Estimated by a model fitted to DFT

surrogate r2SCAN+rVV10 run on FeAl₃Si₂(001)/LuS(100) interface finished: work of separation per unit area = 1.81 J m-2
surrogate r2SCAN+rVV10 run on Ti(0001) coating on Mo₂C(110) (remark: this method has passed no lab check, and failed one on pairs that react) finished: interface separation energy = 5.16 J m-2
surrogate r2SCAN+rVV10 run on Cu₂SnTe₃(010)/Sn(100) interface finished: work of separation per unit area = 0.55 J m-2
surrogate r2SCAN+rVV10 run on Ni₃S₂(011̄2)/WC(101̄0) interface finished: work of separation per unit area = 3.4 J m-2